None of the values below was calculated or measured; each is a machine-learned estimate of what the named method would yield. Some random noise has been added.

For the Na interstitial bound to the vacancy-dopant cluster Ga3V in germanium, estimated HSE06 gives the sequential binding energy (energy with which the preformed neutral cluster holds one further neutral interstitial) as 1.86 eV.
Estimated HSE06 puts the total vacancy-dopant binding energy for the dopant-decorated vacancy SnSe3V in Ge (Fd-3m) (remark: all defects neutral) at about 7.1 eV.
The short answer is that the estimated HSE06 stepwise interstitial binding energy for silicon containing an interstitial S atom attached to the vacancy-dopant cluster Sb3V (remark: all defects neutral) is 2.1 eV.
The estimated HSE06 functional places the defect-pair binding energy for SiGe with Ga substituting for Ge sitting right next to substitutional Co on the Si site (remark: all defects neutral) at 0.1 eV.
Estimated HSE06 predicts the pairing energy (isolated neutral defects minus neutral pair, positive if bound) for Al at a site normally held by Si adjacent to Sc occupying one Si site in SiGe to be 0.38 eV.
In the case of Pt occupying one Si site with an extra Li atom between lattice sites as its nearest neighbour in SiGe, the pairing energy (isolated neutral defects minus neutral pair, positive if bound) from estimated HSE06 is 1.2 eV.
With exchange and correlation described by estimated HSE06, the total binding energy (energy released on assembling the neutral cluster from isolated neutral defects) for a vacancy with two P and one In on neighbouring lattice sites in germanium is 4.2 eV.
Going by estimated HSE06, the defect-defect binding energy for SiGe, ordered as zinc blende (the real alloy is random) containing the Sc-on-Si substitution and the F_Si substitutional defect as nearest neighbours (remark: all defects neutral) should be 2.2 eV.
Estimated HSE06 puts the stepwise interstitial binding energy for a monovacancy with one As substituted in its first shell in Si after capturing the Ru_i defect (remark: all defects neutral) at 4.2 eV.
Method: estimated HSE06; property: pairwise binding energy; structure: the nearest-neighbour configuration of an extra Nb atom between lattice sites and Co on the Si sublattice in SiGe (F-43m) (remark: all defects neutral); value: 2.1 eV.
The pairwise binding energy obtained with estimated HSE06 for Ag at a site normally held by Ge paired with a single Hf interstitial at nearest-neighbour distance in Ge (Fd-3m) (remark: all defects neutral) is 1.7 eV.
The short answer is that the estimated HSE06 defect-pair binding energy for a single Zr atom replacing Si immediately neighbouring a single Au atom replacing Si in silicon (remark: all defects neutral) is 1.35 eV.
The short answer is that the estimated HSE06 pair dissociation energy (energy needed to split the neutral pair into isolated neutral defects) for an extra Zn atom between lattice sites with Cr substituting for Ge as its nearest neighbour in SiGe (F-43m) is 2.0 eV.
